Machine-learning estimates, not calculations

Crystal	Theory	Remark	Work of separation [J/m2]
OsO2(101)–Cd(0001) interface	ML-predicted r2SCAN+rVV10	this method has passed no lab check, and failed one on pairs that react	1.16
cubic LaMg3(100)/trigonal Ge2Sb2Te5(0001) interface	ML-predicted r2SCAN+rVV10	this method failed a lab check: work of separation	1.88
R-3m Sb(0001) on Pm-3m LaB6(111)	ML-predicted r2SCAN+rVV10	-	0.62
tetragonal ScVO4(100)/orthorhombic Na2PtO2(001) interface	ML-predicted r2SCAN+rVV10	-	0.71
cubic Au(111)/cubic Cs(111) interface	ML-predicted r2SCAN+rVV10	-	0.98
Li(110) on PdSi(111) (MnP structure)	ML-predicted r2SCAN+rVV10	this method has passed no lab check, and failed one on pairs that react	2.34
Fd-3m Si(100) on P-4m2 AlGaAs2(112) [zincblende (110)]	ML-predicted r2SCAN+rVV10	-	1.57
Pm-3n Mo3Ge(100) on P21/m Ta2Se3(10-1)	ML-predicted r2SCAN+rVV10	-	1.74
P21/c MoO2(100) on R-3m MgCN2(01-12)	ML-predicted r2SCAN+rVV10	this method failed a lab check: work of separation	1.37
cubic VN(100)/orthorhombic Pd2B(110) interface	ML-predicted r2SCAN+rVV10	-	1.68
cubic ZrRu(111)/trigonal La2O3(0001) interface	ML-predicted r2SCAN+rVV10	this method failed a lab check: work of separation	2.02
rhombohedral CrBr3(0001)/cubic CdSe(110) interface	ML-predicted r2SCAN+rVV10	-	0.2
P63/mmc Mg(0001) on P63/mmc Tl(10-11)	ML-predicted r2SCAN+rVV10	-	0.98
hexagonal Ho(0001)/tetragonal PaAs2(001) interface	ML-predicted r2SCAN+rVV10	-	2.55
orthorhombic Cu3Al(100)/orthorhombic Ga(100) interface	ML-predicted r2SCAN+rVV10	-	2.26
TiAl-terminated Ti3AlN(001)–CoAl(110) interface	ML-predicted r2SCAN+rVV10	this method has passed no lab check, and failed one on pairs that react	3.47
orthorhombic BaPd(010)/cubic YbHg(100) interface	ML-predicted r2SCAN+rVV10	-	1.4
cubic NaI(100)/hexagonal Zr2N2S(0001) interface	ML-predicted r2SCAN+rVV10	-	0.3
rhombohedral PdCoO2(01-15)/hexagonal Y5Ge3(0001) interface	ML-predicted r2SCAN+rVV10	-	4.04
cubic Ca(100)/orthorhombic BiInO3(100) interface	ML-predicted r2SCAN+rVV10	this method failed a lab check: work of separation	2.48
trigonal ZrTe2(0001)/cubic FeCo(110) interface	ML-predicted r2SCAN+rVV10	-	1.28
cubic LaPb3(110)/cubic Mo3Ga(110) interface	ML-predicted r2SCAN+rVV10	-	3.05
hexagonal Er(10-10)/tetragonal LaSF(001) interface	ML-predicted r2SCAN+rVV10	this method failed a lab check: work of separation	1.68
monoclinic SrBi2O4(100)/tetragonal PbTiO3(100) interface	ML-predicted r2SCAN+rVV10	-	0.65
monoclinic TiO(201)/cubic SrF2(110) interface	ML-predicted r2SCAN+rVV10	this method failed a lab check: work of separation	1.14
trigonal PdTe2(0001)/monoclinic Nb2Se(001) interface	ML-predicted r2SCAN+rVV10	-	0.79
I4/mcm Cr5B3(112) on Im-3m Li(110)	ML-predicted r2SCAN+rVV10	-	2.69
cubic YMg(110)/cubic CoSi(110) interface	ML-predicted r2SCAN+rVV10	-	2.98
rhombohedral MoB2(10-11)/orthorhombic Mg2SiO4(100) interface	ML-predicted r2SCAN+rVV10	this method failed a lab check: work of separation	1.53
hexagonal LaSeF(0001)/monoclinic NdPO4(001) interface	ML-predicted r2SCAN+rVV10	-	0.94
TiO2-terminated SrTiO3(001)–W(110) interface	ML-predicted r2SCAN+rVV10	this method failed a lab check: a work of adhesion's change between two substrates	2.07
Ta(110) on ZnAl2O4(001) (spinel structure)	ML-predicted r2SCAN+rVV10	this method failed a lab check: a work of adhesion's change between two substrates	1.74